# Surrogate-model predictions for possibly hypothetical materials

Q: What does ML-r2SCAN give for amorphous 62.4GeO2·27.4Ta2O5·10.2TiO2 (remark: a learned potential made the glass)?
A: The zero-frequency dielectric constant is 11.

Task: estimate the ML-r2SCAN result for amorphous 90Sc2O3·10La2O3 (remark: a learned potential made the glass).
Answer: zero-frequency dielectric constant 21

Task: estimate the ML-r2SCAN result for amorphous 40.6ZnO·32.1HfO2·20.3SnO2·7Ga2O3 (remark: a learned potential made the glass).
Answer: zero-frequency dielectric constant 16

Q: What does ML-r2SCAN give for amorphous Lu57Zn35In8 oxide (remark: a learned potential made the glass)?
A: The zero-frequency dielectric constant is 15.

Q: What does ML-r2SCAN give for a-In3Ge22As27S48 (remark: a learned potential made the glass)?
A: The zero-frequency dielectric constant is 10.

Task: estimate the ML-r2SCAN result for amorphous 77In2O3·17La2O3·6Li2O (remark: a learned potential made the glass).
Answer: zero-frequency dielectric constant 17

Task: estimate the ML-r2SCAN result for amorphous 56.8HfO2·21.6Nb2O5·19.8SiO2·1.9Ta2O5 (remark: a learned potential made the glass).
Answer: zero-frequency dielectric constant 16

Task: estimate the ML-r2SCAN result for amorphous Sn55Zn23Zr20In2 oxide (remark: a learned potential made the glass).
Answer: zero-frequency dielectric constant 16